Rough figures, taken from calculations and perturbed at random.

The approximate DFT (r2SCAN) prediction for the diffusion activation energy of diffusion of the Pd_W-Va_W complex in bcc tungsten (Im-3m, No. 229) is about 4.07 eV.
With approximate hybrid DFT (HSE06), the binding energy (isolated defects minus complex) for B_Si⁰ + N_O⁺ -> (B_Si-N_O)⁺ for a boron–nitrogen defect pair (B_Si–N_O) in zircon-type hafnium silicate (remark: B_Si–N_O(+1) has rearranged away from the named sites) is about 2.9 eV.
We consider a tin–vacancy defect pair (Sn_Ge–Va_Si) in zincblende SiGe (ordered arrangement of the alloy atoms), for which the approximate DFT (r2SCAN) transition level ε(+/0) measured from the VBM is about 0.05 eV.
The approximate DFT (r2SCAN) value of the GB segregation energy at the energetically preferred site for S solute in hcp Co at 700 K is -0.86 eV.
For a zinc–zinc defect pair (Zn_Ga–Zn_Ga) in CuAu-I ordered GaInAs2 (P-4m2, No. 115, ordered arrangement of the alloy atoms), the lowest obtained energy ΔE_min at 5.87 Å defect spacing and charge -2, measured from the closest-pair configuration expected from approximate DFT (r2SCAN) is -0.18 eV.
Q: What is the approximate r2SCAN+rVV10 work of separation for HgCdTe2(001) (P-4m2) [zincblende (100)] on top of SrZrO3(100) (Pm-3m)? A: 0.5 J/m^2.
For the binding energy (isolated defects minus complex) for neutral defects of a hafnium–silicon defect pair (Hf_Al–Si_Al) in alpha-aluminum oxide, approximate hybrid DFT (HSE06) yields 2.91 eV.
When a Σ5(210) grain boundary in rhodium with oxygen segregated to interstitial site 1 is treated with approximate r2SCAN (VASP, on a learned potential's structure, cutoff ev: 450, mesh ang: 32, semicore: True), the segregation energy normalized by the number of defects is -1.87 eV.
The predicted transition level ε(4+/2+) measured from the VBM for an oxygen divacancy (Va_O–Va_O) in o-hafnia (Pca21, No. 29), using approximate DFT (r2SCAN), is about 2.55 eV.
[approximate r2SCAN+rVV10 with HSE06 band edges] The valence band offset (WSTe relative to SnS) for SnS/WSTe bilayer (remark: this method failed a lab check: barrier for holes) is 0.2 eV.
Approximate hybrid DFT (HSE06) puts the energy of the highest saddle point for an impurity jump for diffusion of the Ti_Cd-Va_Cd complex in zincblende cadmium telluride (F-43m, No. 216, charge state 0) at about 1.5 eV.
Applied to sodium interstitial migration in zircon-type hafnium silicate (I41/amd, No. 141, charge state +1), approximate DFT (r2SCAN) gives the energy barrier for migration along [0 0 1] as about 0.57 eV.
For the rigid work of separation of an Ir3Ta/SiO2 gate stack (remark: a learned potential made the glass), approximate DFT (r2SCAN) yields 1.6 J/m^2.
Within the approximate DFT (r2SCAN) approximation, the ΔE_seg (In0.5Al0.5P bulk → interface) for Mn substituting for Al, Ga or In at the In0.5Al0.5P/In0.5Ga0.5P(001) interface (1.55×10¹⁴/cm²) takes the value about -0.1 eV.
Next is Sr0.5Ca0.5HfO3/SrSn0.75Ti0.25O3 on GdScO3(001), where approximate dielectric-dependent hybrid+SOC puts the valence band offset (Sr0.5Ca0.5HfO3 relative to SrSn0.75Ti0.25O3) at -0.21 eV.
Here the unrelaxed W_sep for 1L MoTe2 supported on Sb(01-12) is given by approximate r2SCAN+rVV10 as about 0.2 J/m^2.
Property: change in electron Schottky barrier height; system: substitutional S on Si site 4 (4 Si neighbours) in plane 5 of the a-Ti0.50(Si,Ge)0.50/Si0.5Ge0.5 interface (wide sample 5); approximate HSE06 (VASP, unrelaxed) value: -0.69 eV.
